Estimated by a model fitted to DFT

ML-predicted r2SCAN+rVV10 run on P-3m1 SiTe2(0001) on Pbam Y4C5(110) finished: separation work = 1.6 J/m²
ML-predicted r2SCAN+rVV10 run on orthorhombic CaAg(001)/cubic zinc selenide (110) interface (remark: this method failed a lab check: work of separation) finished: separation work = 1.2 J/m²
ML-predicted r2SCAN+rVV10 run on cubic calcium fluoride (111)/tetragonal silver pertechnetate (101) interface finished: separation work = 0.5 J/m²
ML-predicted r2SCAN+rVV10 run on α-Al(100)/tetragonal Sr2ZnN2(001) interface (remark: this method failed a lab check: work of separation) finished: separation work = 1.7 J/m²